# Learned estimates of DFT results (not first-principles results)

With ML-r2SCAN+rVV10 and r2SCAN, we obtain for monoclinic SrZnS2 (Cm) a size of hydrostatic d of 3.1 pC/N.
With ML-r2SCAN+U and HSE06, we obtain for orthorhombic YSc3B4Mo4O19 (C222) a size of hydrostatic d of 0.1 pC/N.